compound  symmetry  method  plasma frequency ωp [eV]
MoFeC2  P63/mmc  ML-r2SCAN meta-GGA  3.23
triclinic Pb9Ru3Ta2Y7  P-1  ML-r2SCAN meta-GGA  1.92
AlMg3Ge2  Cm  ML-r2SCAN meta-GGA  4.38
tetragonal ScCuAg2Te4  I-4  ML-r²SCAN+rVV10  2.40
La2MgSnC  P1  ML-r2SCAN meta-GGA  0.81
orthorhombic Au3Ga6La2Ca4  Cmmm  ML-r2SCAN meta-GGA  3.12
tetragonal Mn3V2Hf  P4/mmm  ML-r2SCAN meta-GGA  4.14
cubic Fe4TiY  F-43m  ML-r2SCAN meta-GGA  3.37
monoclinic PdSe2  -  ML-r²SCAN+rVV10  1.78
BaLaFe2Si2  P-3m1  ML-r2SCAN meta-GGA  2.04
cubic IrNiSi  F-43m  ML-r2SCAN meta-GGA  7.29
Ti2WPd  P4/mmm  ML-r2SCAN meta-GGA  4.48